These calculated values have been blurred a little, so none is exact

| compound | space group | case | method | remark | result |
|---|---|---|---|---|---|
| diamond-cubic germanium | - | S_Ge-Si_Ge associate | approximate DFT-HSE06 | - | binding energy (positive if they attract) (S_Ge(+1) + Si_Ge(0) → S_Ge–Si_Ge(+1)) 0.19 eV |
| 3C-silicon carbide | F-43m | B_Si-B_Si associate | approximate DFT-HSE06 | - | binding energy (positive if they attract) (B_Si(-1) + B_Si(-1) → B_Si–B_Si(-2)) -0.38 eV |
| diamond cubic silicon | Fd-3m | Bi_Si-Bi_Si associate | approximate DFT-HSE06 | - | binding energy (positive if they attract) (Bi_Si(0) + Bi_Si(+1) → Bi_Si–Bi_Si(+1)) 0.43 eV |
| zinc-blende indium phosphide | F-43m | Be_In-P_In associate | approximate DFT-HSE06 | - | binding energy (positive if they attract) (Be_In(-1) + P_In(+1) → Be_In–P_In(0)) 0.61 eV |
| wurtzite GaN | P63mc | Be on Ga's site next to a vacancy of Ga | approximate DFT-HSE06 | Be_Ga–v_Ga(-4) may not be converged; Be_Ga–v_Ga can rearrange into a lower defect | binding energy (positive if they attract) (Be_Ga(-1) + v_Ga(-3) → Be_Ga–v_Ga(-4)) -1.01 eV |
| HfO2 | Pca21 | La on Hf's site next to Sr on Hf's site | approximate DFT-HSE06 | the host may rearrange around La_Hf–Sr_Hf(0) | binding energy (positive if they attract) (La_Hf(0) + Sr_Hf(0) → La_Hf–Sr_Hf(0)) -0.31 eV |
| zinc-blende gallium antimonide | - | Si_Sb-Te_Sb associate | approximate DFT-HSE06 | - | binding energy (positive if they attract) (Si_Sb(-1) + Te_Sb(+1) → Si_Sb–Te_Sb(0)) 0.06 eV |
| InGaZnO4 | P2/m | N on O's site next to a vacancy of O, an ordered alloy | approximate DFT-HSE06 | the host may rearrange around N_O–v_O(+7); N_O–v_O(+7) may not be converged; N_O(+5) may not be converged | binding energy (positive if they attract) (Fermi level at the valence band's top) -1.63 eV |
| monoclinic zirconia | - | Ca_Zr-La_Zr associate | approximate DFT-HSE06 | - | binding energy (positive if they attract) (Fermi level at the conduction band's bottom) 0.02 eV |
| alpha-alumina | R-3c | La_Al-O_i associate | approximate DFT-HSE06 | - | binding energy (positive if they attract) (Fermi level at mid-gap) 0.2 eV |
| CuAu-I ordered GaInAs2 | P-4m2 | Be_Ga-V_As associate, chemically ordered alloy | approximate DFT-HSE06 | - | binding energy (positive if they attract) (Be_Ga(-1) + v_As(+1) → Be_Ga–v_As(0)) 0.47 eV |
| bixbyite yttrium oxide | - | Ge_Y-Ge_Y associate | approximate DFT-HSE06 | - | binding energy (positive if they attract) (Ge_Y(-1) + Ge_Y(-1) → Ge_Y–Ge_Y(-2)) 0.44 eV |